Surrogate-model predictions

According to surrogate r²SCAN+rVV10, P63/mmc Zr2InN(0001) on Pm-3m KZnF3(100) (remark: this method failed a lab check: work of separation) has an interface separation energy of 2.9 J m⁻².

According to surrogate r²SCAN+rVV10, cubic RuAl(100) on hexagonal V2GaC(0001) has an interface separation energy of 6.1 J m⁻².

At the surrogate r²SCAN+rVV10 level, tetragonal FePt(101) on orthorhombic Ru2Si(010) shows an interface separation energy of 3.79 J m⁻².

According to surrogate r²SCAN+rVV10, tetragonal Nb4N5(001) on cubic FeNi3(100) has an interface separation energy of 3.1 J m⁻².

According to surrogate r²SCAN+rVV10, cubic AlAs(111)A on rhombohedral KNdS2(0001) has an interface separation energy of 0.44 J m⁻².

According to surrogate r²SCAN+rVV10, R-3m RbHoS2(0001) on P-3m1 CaO2H2(0001) has an interface separation energy of 0.2 J m⁻².

According to surrogate r²SCAN+rVV10, hexagonal Hf(10-11) on tetragonal Sn(101) has an interface separation energy of 3.06 J m⁻².

At the surrogate r²SCAN+rVV10 level, tetragonal VNi3(001) on cubic Co2FeSi(100) shows an interface separation energy of 5.23 J m⁻².

According to surrogate r²SCAN+rVV10, Ibam Ti6Ge5(011) on I4/mcm Ta2Ni(101) has an interface separation energy of 4.08 J m⁻².

According to surrogate r²SCAN+rVV10, orthorhombic NbB(010) on orthorhombic Cu3Al(001) has an interface separation energy of 3.79 J m⁻².

At the surrogate r²SCAN+rVV10 level, cubic Ni(111) on tetragonal CuAl2(110) shows an interface separation energy of 4.17 J m⁻².

At the surrogate r²SCAN+rVV10 level, monoclinic MoTe2(001) on hexagonal TaGe2(10-10) shows an interface separation energy of 1.08 J m⁻².

At the surrogate r²SCAN+rVV10 level, hexagonal RhTe(10-10) on orthorhombic PtSi(011) shows an interface separation energy of 1.94 J m⁻².

According to surrogate r²SCAN+rVV10, cubic AlAs(110) on orthorhombic SrY2O4(001) has an interface separation energy of 1.12 J m⁻².

At the surrogate r²SCAN+rVV10 level, Zr(0001) on TiO2(110) (brookite structure) (remark: this method failed a lab check: a work of adhesion's change between two substrates) shows a work of interfacial separation per unit area of 3.14 J m⁻².

At the surrogate r²SCAN+rVV10 level, Fm-3m CoSi2(110) on Pm-3m VIr3(111) shows an interface separation energy of 4.69 J m⁻².

According to surrogate r²SCAN+rVV10, cubic ScB12(111) on cubic YIr2(111) has an interface separation energy of 5.6 J m⁻².

At the surrogate r²SCAN+rVV10 level, tetragonal Y2BiO2(103) on tetragonal Hf2Ge(101) shows an interface separation energy of 1.73 J m⁻².

At the surrogate r²SCAN+rVV10 level, hexagonal TiB2(10-11) on trigonal SrMg2N2(0001) (remark: this method failed a lab check: work of separation) shows an interface separation energy of 1.29 J m⁻².

At the surrogate r²SCAN+rVV10 level, Pnma Ir2Si(010) on P-3m1 Ta2C(0001) shows an interface separation energy of 6.09 J m⁻².

At the surrogate r²SCAN+rVV10 level, monoclinic V2O5(001) on cubic LiCl(100) shows an interface separation energy of 0.22 J m⁻².

At the surrogate r²SCAN+rVV10 level, cubic YNiSb(110) on rhombohedral KNdS2(10-14) shows an interface separation energy of 0.88 J m⁻².

According to surrogate r²SCAN+rVV10, orthorhombic Ga(100) on cubic Al(111) has an interface separation energy of 1.42 J m⁻².

At the surrogate r²SCAN+rVV10 level, I4/mmm WSi2(110) on Fm-3m NiSi2(111) shows an interface separation energy of 2.55 J m⁻².

According to surrogate r²SCAN+rVV10, tetragonal CuPN2(100) on cubic AlSb(111)B has an interface separation energy of 2.28 J m⁻².

At the surrogate r²SCAN+rVV10 level, orthorhombic AgCu2PS4(110) on orthorhombic OsP2(010) shows an interface separation energy of 0.94 J m⁻².

According to surrogate r²SCAN+rVV10, hexagonal Hf(10-11) on cubic PtAs2(100) (remark: this method failed a lab check: work of separation) has an interface separation energy of 3.69 J m⁻².

According to surrogate r²SCAN+rVV10, P6222 NbSi2(10-11) on Pm-3m NdHg(100) has an interface separation energy of 3.13 J m⁻².

According to surrogate r²SCAN+rVV10, monoclinic Sc2Si2O7(010) on orthorhombic Y3TaO7(110) has an interface separation energy of 1.63 J m⁻².

According to surrogate r²SCAN+rVV10, I4/mcm Zr2Si(211) on P-6m2 MoP(10-11) has an interface separation energy of 3.68 J m⁻².

At the surrogate r²SCAN+rVV10 level, hexagonal Hf(10-10) on tetragonal Mn2Au(001) shows an interface separation energy of 3.69 J m⁻².

According to surrogate r²SCAN+rVV10, cubic NaH(100) on tetragonal SrZnF4(001) has an interface separation energy of 0.48 J m⁻².